Estimates, from a fitted model

For each compound: ML-estimated bandgap [eV]; ML-estimated hardness [GPa]; ML-estimated formation energy [eV/atom]; ML-estimated volume per atom [Å³ per atom]
PCs(IO4)2 = 4.03 2.74 -1.16 16.97
BaIn₄Se₇ = 2.08 2.21 -0.95 28.7
BN₀.₉₉S₀.₀₁ = 5.95 51 -1.34 6.95
Mg₉ZnGeP₈ = 1.83 4.23 -0.70 20.3
Li2ZrGa2S6 = 2.65 2.98 -1.34 20.5
Cr₀.₈Fe₀.₂Ba₂F₇ = 3.69 2.90 -3.72 15.11
Cs₂Hf₀.₉₉Re₀.₀₁Cl₆ = 4.27 0.86 -2.32 31.1
Sb₀.₁C₀.₉ = 2.31 25.2 0.33 10.85
RbFeBr₃ = 2.84 0.73 -1.34 29.7
MnMo0.8W0.2O4 = 2.59 4.83 -2.09 13.59
AlMo₄Te₁.₆S₆.₄ = 0.63 5.8 -0.88 19.22
NaP₂I₃O₁₃ [#46] = 4.13 3.26 -1.25 14.29
Sb2S0.04Se2.96 = 1.15 0.80 -0.26 27.1
Hg₃P₀.₀₄As₀.₉₆Se₄Br = 2.14 0.85 -0.28 27.2
HgBiNF₂ = 2.24 1.91 -1.01 16.07
W₀.₂Mo₀.₈Se₂ = 1.54 3.89 -0.76 20.1
KTa0.9Nb0.1O3 = 3.44 7.5 -2.93 12.86
K₂SI₆ = 1.56 0.72 -0.64 38.8
Ca₂GeS₄ = 2.96 2.64 -1.60 24.7
La₂V₄O₁₃ = 3.07 4.52 -2.86 13.92
KGa₃SnS₇ = 2.90 2.84 -0.96 24.0
Pd₀.₀₅Pt₀.₉₅O₂ [#136] = 1.17 12.3 -0.56 10.89
Al₃S₄ = 3.67 4.24 -1.28 17.94
YbCoSe₃ = 0.44 3.14 -1.07 20.6